Surrogate-model predictions

Formula & Symmetry & System & Theory & Remark & Result \\
\hline
platinum (Pt) & - & platinum-vacancy-assisted migration of platinum-site chromium & surrogate r2SCAN & - & migration barrier 1.3 eV \\
HZO (HfZrO₄) & Pc & nearest-neighbor Li(Hf)–Lu(Zr) pair, an ordered alloy & estimated HSE06 & - & E_b (energy cost of separating the pair) for neutral defects 1.13 eV \\
3C-SiC & F-43m & vanadium (V, which isn't a vacancy) on C's site next to interstitial Mn & ML-predicted HSE06 & - & E_b (energy cost of separating the pair) for vanadium(C)⁰ + Mnᵢ⁰ ⇌ (vanadium(C)-Mnᵢ)⁰ 1.07 eV \\
sinoite (disilicon dinitride oxide) & - & nearest-neighbor Al(Si)–Ga(Si) pair & ML-estimated HSE06 & shallow levels aren't counted & (-/2-) double acceptor level above the valence band 1.97 eV \\
alpha-Al2O3 & R-3c & Cl on O's site next to S on O's site & ML-estimated HSE06 & shallow levels aren't counted & (5+/3+) transition level above the valence band 0.2 eV \\
cubic Sc2O3 & Ia-3 & Mn on Sc's site next to Mn on Sc's site & surrogate HSE06 & - & E_b (energy cost of separating the pair) for Mn(Sc)⁺ + Mn(Sc)²⁺ ⇌ (Mn(Sc)-Mn(Sc))³⁺ -0.24 eV \\
monoclinic hafnium oxide & P2₁/c & nearest-neighbor Lu(Hf)–Crᵢ pair & surrogate HSE06 & - & E_b (energy cost of separating the pair) for Lu(Hf)⁻ + Crᵢ⁻ ⇌ (Lu(Hf)-Crᵢ)²⁻ -0.05 eV \\
carbon (C) & Fd3̄m & nearest-neighbor Bi(C)–Sn(C) pair & estimated HSE06 & - & E_b (energy cost of separating the pair) for neutral defects -1.32 eV \\
gallium arsenide (GaAs) & - & nearest-neighbor I(As)–O(As) pair & ML-HSE06 & - & E_b (energy cost of separating the pair) for I(As)²⁺ + O(As)⁺ ⇌ (I(As)-O(As))³⁺ -0.3 eV \\
CuAu-I ordered InGaAs₂ & P4̄m2 & nearest-neighbor W(Ga)–W(In) pair, an ordered alloy & estimated HSE06 & - & E_b (energy cost of separating the pair) for E_F at the CBM -0.02 eV \\
cubic Y2O3 & Ia-3 & S on O's site next to Sc on Y's site & ML-HSE06 & - & E_b (energy cost of separating the pair) for neutral defects 0.48 eV \\
InGaZnO4 & P2/m & B on Zn's site next to Zr on Ga's site, an ordered alloy & ML-predicted HSE06 & - & E_b (energy cost of separating the pair) for B(Zn)⁺ + Zr(Ga)⁺ ⇌ (B(Zn)-Zr(Ga))²⁺ -0.05 eV \\
gallium nitride (GaN) & - & nearest-neighbor Ge(Ga)–Ti(Ga) pair & ML-HSE06 & - & E_b (energy cost of separating the pair) for neutral defects 0.04 eV \\
gallium phosphide (GaP) & - & gallium-vacancy-assisted migration of gallium-site niobium, q = -1 & estimated HSE06 & - & migration barrier 2.24 eV \\
rutile germanium dioxide & P4₂/mnm & nearest-neighbor C(O)–Ca(Ge) pair & ML-HSE06 & shallow levels aren't counted & (0/-) acceptor level below the conduction band 0.68 eV \\
indium phosphide (InP) & - & nearest-neighbor B(In)–Sn(In) pair & estimated HSE06 & - & E_b (energy cost of separating the pair) for B(In)⁰ + Sn(In)⁺ ⇌ (B(In)-Sn(In))⁺ -0.03 eV \\
bixbyite indium oxide & - & nearest-neighbor Be(In)–Feᵢ pair & ML-HSE06 & shallow levels aren't counted & (2+/+) double donor level above the valence band 1.19 eV \\
monoclinic gallium oxide & - & nearest-neighbor In(Ga)–Se(O) pair & ML-estimated HSE06 & - & E_b (energy cost of separating the pair) for Fermi level at the host's own trapped hole's level -0.13 eV \\
tetragonal rutile tin dioxide & - & nearest-neighbor Ge(Sn)–W(Sn) pair & surrogate HSE06 & - & E_b (energy cost of separating the pair) for Ge(Sn)⁰ + W(Sn)⁺ ⇌ (Ge(Sn)-W(Sn))⁺ 0.07 eV \\
tetragonal SrTiO3 & I4/mcm & Fe on Ti's site next to P on Ti's site & ML-HSE06 & shallow levels aren't counted & (2+/+) double donor level above the valence band 0.84 eV \\
germanium (Ge) & - & nearest-neighbor Ag(Ge)–Fᵢ pair & surrogate HSE06 & shallow levels aren't counted & (+/0) donor level above the valence band 0 eV \\
monoclinic ZrO2 & P21/c & Nb on Zr's site next to interstitial Cu & estimated HSE06 & - & E_b (energy cost of separating the pair) for E_F at the CBM 0.15 eV \\
wurtzite AlN & P63mc & B on Al's site next to Mo on Al's site & surrogate HSE06 & - & E_b (energy cost of separating the pair) for B(Al)⁰ + Mo(Al)²⁺ ⇌ (B(Al)-Mo(Al))²⁺ 0.34 eV \\
molybdenite (molybdenum disulfide) & P6₃/mmc & nearest-neighbor Sr(Mo)–W(Mo) pair & ML-predicted HSE06 & - & E_b (energy cost of separating the pair) for Sr(Mo)²⁻ + W(Mo)⁰ ⇌ (Sr(Mo)-W(Mo))²⁻ -0.01 eV \\
alpha-quartz silica & P3₂21 & nearest-neighbor Fᵢ–Nᵢ pair & ML-estimated HSE06 & - & E_b (energy cost of separating the pair) for Fᵢ⁰ + Nᵢ⁺ ⇌ (Fᵢ-Nᵢ)⁺ 2.52 eV \\
anatase titanium dioxide & - & nearest-neighbor Si(Ti)–Y(Ti) pair & ML-HSE06 & shallow levels aren't counted & (0/-) acceptor level above the valence band 1.11 eV \\
zinc oxide (ZnO) & - & nearest-neighbor Cu(Zn)–P(O) pair & ML-predicted HSE06 & shallow levels aren't counted & (0/-) acceptor level above the valence band 1.73 eV \\
wurtzite beryllium oxide & - & beryllium-vacancy-assisted migration of beryllium-site tantalum, q = -1 & ML-predicted r2SCAN & - & migration barrier 2.54 eV \\
silicon (Si) & - & nearest-neighbor Hᵢ–Mnᵢ pair & surrogate HSE06 & - & E_b (energy cost of separating the pair) for neutral defects 2.22 eV \\